# Approximate values from a learned model for possibly hypothetical materials (not simulated directly)

We ran ML-r2SCAN on ordered Li$_{2}$Mg$_{0.5}$Zn$_{0.5}$O$_{4}$ (I4$_{1}$/a, tetragonal) and found that its energy separation to the next conduction band is 0.1 eV.